Estimates, from a fitted model

Columns: ML-estimated volume modulus [GPa]; ML-estimated Young's modulus [GPa]; ML-estimated linear thermal expansion coefficient [10⁻⁶/K]; ML-estimated Debye temperature [K]; ML-estimated thermal conductivity [W/(m K)]
Li2Bi4O7 | 41.6 60 15.9 227 1.65
H5MnNa3 | 25.7 41.8 33.0 421 3.37
SrCo0.33Ni1.67As2 | 63 84 16.5 250 14.0
Ni0.2Fe0.8B | 246 339 10.4 701 15.3
ordered Hf0.5Ti2.5Sb2 | 106 142 11.5 287 4.37
Cmcm Ba(AsO3)2 | 78 106 9.3 385 3.73
Zr2.86N3O | 214 277 7.2 548 6.2
SmCu7.05Al4.95 | 110 160 15.4 399 40.8
SrCo2Sb2 | 53 77 15.9 222 11.3
Ti0.85Mo0.15Co2Ge | 193 221 10.8 421 14.2
MgSn3Sb2O9 | 80 107 8.3 360 2.71
Ir2As | 250 222 7.3 277 37.5
GaMo2N | 215 267 8.4 433 19.5
Sr4Al3ReH24 | 40.3 69 17.0 420 2.62
gallane | 8.8 19.5 27.1 257 6.0
Ti2PPd | 165 200 10.7 374 8.1